Properties predicted by machine learning for possibly hypothetical materials (not first-principles results):

formula, space group, system, theory, ionization potential (IP) [eV]
Pb2AcBr2F5, C2/m, "(001) surface, from the bulk band edges", ML-HSE06 hybrid DFT, 7.58